{"formula": "R-3m Sb(0001) on P-6m2 WC(10-10), fit 4", "xc": "ML-r²SCAN+rVV10", "remark": "this method failed a lab check", "work of separation per unit area [J m-2]": 1.1}
{"formula": "Pmc2₁ AlInN₂(010) [wurtzite (10-10)]/Cmcm CaPtO₃(011) interface", "xc": "ML-r²SCAN+rVV10", "remark": "this method failed a lab check", "work of separation per unit area [J m-2]": 2.1}
{"formula": "I4₁/amd MoB(001)/P4₂/nmc HfO₂(101) interface", "xc": "ML-r²SCAN+rVV10", "remark": "this method failed a lab check", "work of separation per unit area [J m-2]": 1.6}
{"formula": "P-1 HfZrO₄(001) [baddeleyite (001)]/Pmc2₁ InGaN₂(010) [wurtzite (10-10)] interface", "xc": "ML-r²SCAN+rVV10", "remark": "this method failed a lab check", "work of separation per unit area [J m-2]": 1.7}
{"formula": "Cmcm BaPdS2(110) on P63/m Si3N4(11-20)", "xc": "ML-r²SCAN+rVV10", "remark": "this method failed a lab check", "work of separation per unit area [J m-2]": 1.4}
{"formula": "Fm-3m NaCl(100) on F-43m SiC(110)", "xc": "ML-r²SCAN+rVV10", "remark": "this method failed a lab check", "work of separation per unit area [J m-2]": 0.5}
{"formula": "I4/mmm Ba₂SnO₄(001)/Fm-3m Au(111) interface, lattice match 3", "xc": "ML-r²SCAN+rVV10", "remark": "this method failed a lab check", "work of separation per unit area [J m-2]": 0.7}
{"formula": "Cmce CoGe₂(110)/F-43m CuBr(110) interface", "xc": "ML-r²SCAN+rVV10", "remark": "this method failed a lab check", "work of separation per unit area [J m-2]": 1.2}